Machine-learning estimates, not calculations

formula  theory  remark  work of separation per unit area [J m-2]
tetragonal Nb3Si2(110) on cubic potassium zinc fluoride (110)  ML-r²SCAN+rVV10  this method failed a lab check: work of separation  1.7
rhombohedral RbErO2(0001) on 4H silicon carbide (10-10)  ML-r²SCAN+rVV10  -  0.5
tetragonal niobium arsenide (101) on monoclinic Co2Al9(001)  ML-r²SCAN+rVV10  -  3
tetragonal copper(I) sulfide (102) on trigonal magnesium bromide (0001)  ML-r²SCAN+rVV10  -  0.2
hexagonal SrPd5(10-10) on rock-salt magnesium oxide (100)  ML-r²SCAN+rVV10  this method failed a lab check: work of separation  1
tetragonal Pt3Ge(211) on hexagonal manganese arsenide (10-10)  ML-r²SCAN+rVV10  -  2.3
Fm-3m Au(111) on P-6m2 NbN(10-10)  ML-r²SCAN+rVV10  -  1.2
rhombohedral Ca2PI(10-14) on cubic ScPtSb(110)  ML-r²SCAN+rVV10  -  0.8